Among its properties, Li$_{2}$Si has an ML-estimated Young's modulus of 85 GPa.
For comparison, Sc0.42Yb1.58Si2O7 has an ML-estimated Young modulus of 179 gigapascals.
The ML-estimated Young's modulus E of Fe$_{3}$InLi is close to 115 GPa.
B$_{2}$Fe$_{2}$Zn shows an ML-estimated Young modulus of around 242 GPa.